formula & symmetry & functional & estimated electronic band gap [eV] \\
\hline
Pd3Cr8Al & P1 & ML-HSE & 0.00 \\